Compound & Space group & System & Functional & Remark & Result \\
\hline
interface between Re (0001) and N-terminated Ti3AlN (001) & - & - & ML-r²SCAN+rVV10 & this method failed a lab check & work of separation 3.80 J/m^2 \\
Ta2Si3Tc5Mo6 & Immm, orthorhombic & (105) surface & ML-RPBE & - & E_ad of H using RPBE -0.76 eV \\
amorphous Se45Fe38Hf17 oxide & - & - & ML-r2SCAN meta-GGA & a learned potential made the glass & total dielectric constant (electronic + ionic) 11.4 \\
In8Ti3Zr & P6/mmm, hexagonal & - & ML-r2SCAN meta-GGA & - & K_0 86 GPa \\
Cr5Nb2Ti & R3m, rhombohedral & - & ML-r2SCAN meta-GGA & - & K_0 197 GPa \\
Ti5Si2N8 & R-3m, rhombohedral & - & ML-r2SCAN meta-GGA & - & ΔE_f -1.62 eV/atom \\
Ag2Cr2O7 & P-1 & Ag migration by the vacancy mechanism, charge: 1, path: the easiest & ML-HSE06 on a learned potential's paths & - & E_m 0.51 eV \\
Hf5Ge7O24 & Pc, monoclinic & neutral point defect V(Hf), Hf-rich & ML-r2SCAN meta-GGA & - & formation energy E_f 16.49 eV \\
La68Si32 glass & - & - & ML-r²SCAN with HSE06's shift & a learned potential made the glass; this method failed a lab check & predicted optical band gap E_g from the Tauc plot 2.20 eV \\
IrO2 (101)/LaLuO3 (001) interface & - & - & ML-r²SCAN+rVV10 with HSE06 band edges & this method failed a lab check & n-type barrier height 4.01 eV \\
Al4Ca7Ge6 & C2/m, monoclinic & Ge(i) diffusion, path: the easiest & ML-r²SCAN on a learned potential's paths & - & E_m 0.71 eV \\
I4/mmm In(001) on R-3m NaInSe2(10-11) & - & - & ML-r²SCAN+rVV10 & this method failed a lab check & work of separation 0.49 J/m^2 \\
VSe2–1L-PdSe2 interface & - & - & ML-r²SCAN+rVV10 & - & unrelaxed work of adhesion 0.29 J/m^2 \\
Sr6Bi3As & P21/c & - & ML-r2SCAN meta-GGA & - & optical dielectric constant calculated with r2SCAN 8.7 \\
Te37Ge29Se26Sb8 glass & - & - & ML-r²SCAN+D3 & a learned potential made the glass & formation energy E_f -0.04 eV/atom \\
interface between Pt (001) and MoSi-terminated Mo3Si (001) & - & - & ML-r²SCAN+rVV10 & this method failed a lab check & work of separation 4.99 J/m^2 \\
CoLaGeSi2 & I4mm, tetragonal & - & ML-r2SCAN meta-GGA & - & K_0 113 GPa \\
In4NiC2 & P-3, trigonal & C–Ni antisite pair, charge: 0 & ML-r2SCAN meta-GGA & - & energy required to interchange two atoms on nearby lattice sites 3.23 eV \\
Bi2AgSe3Cl & P21/m, monoclinic & point defect S(Cl) & ML-r²SCAN+rVV10 with HSE06 band edges & further charges may be stable & acceptor level (0/-1) above E_v 0.00 eV \\
OsCaSrO4 & I4mm, tetragonal & - & ML-r2SCAN meta-GGA & - & ΔE_f -2.31 eV/atom \\
Fe2La2Ge2Se2S3 & P21, monoclinic & point defect H(i) & ML-r²SCAN with HSE06 band edges & further charges may be stable & donor level (+1/0) above E_v 0.90 eV \\
PtTe2/SiGe (110) Schottky contact & - & - & ML-r²SCAN with HSE06 band edges & this method failed a lab check & n-type barrier height 0.69 eV \\
Se40Sb21Ge21S18 glass & - & - & ML-r²SCAN+rVV10 & a learned potential made the glass & elastic modulus (E) 20.3 GPa \\
amorphous Si57Sc43 oxide & - & - & ML-r2SCAN meta-GGA & a learned potential made the glass & predicted gap with tail states 4.30 eV \\
H2PtO2 & Immm, orthorhombic & (011) surface & ML-r2SCAN meta-GGA & - & E_vac − E_VBM 5.17 eV \\
Sn2Cu4Al2Ca3As8 & P21, monoclinic & - & ML-r2SCAN meta-GGA & - & shear modulus 32.8 GPa \\
Bi2GaAl4BSe12 & P1, triclinic & - & ML-r²SCAN+rVV10 & - & predicted energy band gap 1.86 eV \\
a-ZrO2/largely disordered Be3Pt interface & - & - & ML-r2SCAN meta-GGA & a learned potential made the glass & unrelaxed W_sep 3.51 J/m^2 \\
RuPd4Ir8Co2La3 & C2/m, monoclinic & (001) surface & ML-r2SCAN meta-GGA & - & surface energy σ 1.80 J/m^2 \\
VPbRbO4 & Pmmn, orthorhombic & - & ML-HSE06 hybrid DFT & - & high-frequency relative permittivity 3.59 \\
W4Nb2O17 & P-1, triclinic & - & ML-r2SCAN meta-GGA & - & predicted energy band gap 2.16 eV \\
Zn2PN3 & Cmc21 & N and P on each other's sites, charge: 0 & ML-r2SCAN meta-GGA & - & energy required to interchange two atoms on nearby lattice sites 8.70 eV \\